Calculated results with some random noise added

HZO (HfZrO4) (Pc), defect pair of an aluminum-for-hafnium substitution and a tungsten-for-hafnium substitution, alloy in an ordered configuration
functional: approximate HSE06
binding energy (Al_Hf^- + W_Hf^0 ⇌ (Al_Hf-W_Hf)^-, positive = bound): 0.21 eV

cubic gallium arsenide, defect pair of a silicon-for-arsenic substitution and a tellurium-for-arsenic substitution
functional: approximate HSE06
binding energy (neutral defects, positive = bound): 1.13 eV